Crystal	Symmetry	Method	Highest plasma frequency [eV]
hexagonal Pd4Zn3	P6/mmm, hexagonal	ML-r2SCAN meta-GGA	6.27
Pd2EuSe3	P-3m1	ML-r2SCAN meta-GGA	2.03
ZrScAuIn	P4mm	ML-r2SCAN meta-GGA	4.45
rhombohedral Pd5MoAg3Al3	R3m, rhombohedral	ML-r2SCAN meta-GGA	4.85
orthorhombic Ir9CoCr2	Fmm2, orthorhombic	ML-r2SCAN meta-GGA	5.01
Sm2MgSi2	P4/mbm	ML-r2SCAN meta-GGA	2.90
Ca2CuAl7	P-4m2	ML-r2SCAN meta-GGA	4.97
W2Rh9Pt	P4/mmm	ML-r2SCAN meta-GGA	5.57
hexagonal Al11Zn	P-62m, hexagonal	ML-r2SCAN meta-GGA	9.78
orthorhombic MgIn2Ir2RhY3	Amm2, orthorhombic	ML-r2SCAN meta-GGA	3.76
orthorhombic Sn2Ga15Cd14Mg7Ca2	Cmmm, orthorhombic	ML-r2SCAN meta-GGA	5.83
Hf3MoRu2	P4/mmm	ML-r2SCAN meta-GGA	5.77
Ge2Zn3In	Cm	ML-r2SCAN meta-GGA	6.14
tetragonal AgPrSb2	P4/nmm, tetragonal	ML-r2SCAN meta-GGA	5.38
trigonal Zn2Co3Hf2	P3, trigonal	ML-r2SCAN meta-GGA	2.51
orthorhombic Sn3HgSbP	Imm2, orthorhombic	ML-r²SCAN+rVV10	4.86
rhombohedral Al2CuY	R3m, rhombohedral	ML-r2SCAN meta-GGA	4.40
monoclinic ScCa2Ge2	C2/m, monoclinic	ML-r2SCAN meta-GGA	1.63
hexagonal RuHf3Sc3As2	P-62m, hexagonal	ML-r2SCAN meta-GGA	3.35
tetragonal TiRu2Y3	P4/mmm, tetragonal	ML-r2SCAN meta-GGA	3.86
monoclinic Pb4Cu3	C2/m, monoclinic	ML-r2SCAN meta-GGA	6.64
tetragonal PdNi2	I4/mmm, tetragonal	ML-r2SCAN meta-GGA	7.02
hexagonal GeWCo6	P-6m2, hexagonal	ML-r2SCAN meta-GGA	2.85
monoclinic BiLa4SbS2	P2/m, monoclinic	ML-r²SCAN+rVV10	3.31